Machine-learning estimates, not calculations

| Crystal | Space group | System | Theory | Result |
|---|---|---|---|---|
| GaN | - | substitutional F on the N site neighboring substitutional Y on the Ga site | estimated DFT-HSE06 | binding energy (positive if they attract) (F_N(0) + Y_Ga(0) → F_N–Y_Ga(0)) 0.8 eV |
| Si | - | substitutional C impurity neighboring vanadium in an interstitial position | estimated DFT-HSE06 | binding energy (positive if they attract) (Fermi level at the conduction band's bottom) 0.26 eV |
| alpha-Al₂O₃ | R-3c, #167 | substitutional Fe on the Al site neighboring substitutional Sr on the Al site | surrogate DFT-HSE06 | binding energy (positive if they attract) (Fe_Al(+1) + Sr_Al(0) → Fe_Al–Sr_Al(+1)) 0.91 eV |
| monoclinic Ga₂O₃ | - | substitutional As on the O site neighboring a native O interstitial | ML-DFT-HSE06 | binding energy (positive if they attract) (As_O(+3) + O_i(+1) → As_O–O_i(+4)) 2.15 eV |
| 2H-WS₂ | P6₃/mmc, #194 | substitutional Si on the W site neighboring substitutional Y on the W site | ML-DFT-HSE06 | binding energy (positive if they attract) (Si_W(0) + Y_W(0) → Si_W–Y_W(0)) 0.92 eV |
| alpha-quartz SiO₂ | - | substitutional Na on the Si site neighboring a vacancy on the O sublattice | estimated DFT-HSE06 | binding energy (positive if they attract) (Fermi level at mid-gap) 4.34 eV |
| beta-Si₃N₄ | P6₃/m, #176 | substitutional Br on the N site neighboring substitutional C on the Si site | ML-DFT-HSE06 | binding energy (positive if they attract) (Fermi level at mid-gap) 2.5 eV |
| AlN | - | substitutional Ba on the Al site neighboring substitutional Zn on the Al site | ML-predicted DFT-HSE06 | binding energy (positive if they attract) (between neutral defects) 1.02 eV |
| C | Fd-3m, #227 | substitutional As impurity neighboring a substitutional Ba impurity | ML-estimated DFT-HSE06 | binding energy (positive if they attract) (between neutral defects) 4.7 eV |
| monoclinic ZrO₂ | - | substitutional Te on the O site neighboring a native Zr interstitial | ML-DFT-HSE06 | binding energy (positive if they attract) (between neutral defects) 0.75 eV |
| monoclinic HfO2 | P21/c | Y on Hf's site next to a vacancy of Hf | estimated DFT-HSE06 | binding energy (positive if they attract) (Y_Hf(-1) + v_Hf(-2) → Y_Hf–v_Hf(-3)) 0.09 eV |
| 4H-SiC | P6₃mc, #186 | substitutional B on the Si site neighboring substitutional Sb on the Si site | ML-estimated DFT-HSE06 | binding energy (positive if they attract) (B_Si(-1) + Sb_Si(+1) → B_Si–Sb_Si(0)) 0.62 eV |